These calculated values have been blurred a little, so none is exact

We ran approximate HSE06 on the Si_Hf-Y_Hf complex in polar orthorhombic HfO2 (Pca21) (remark: the host may rearrange around Si_Hf–Y_Hf(+1)) and found that its ε(+1/0) measured down from the conduction band edge is 5.13 eV.